Surrogate-model predictions

theta-Al2O3, Al-site B paired with a Cu interstitial (B(Al)–Cu(i)); ML-predicted hybrid DFT (HSE06) (remark: shallow levels aren't counted); Ec − ε(+2/+3): 6.36 eV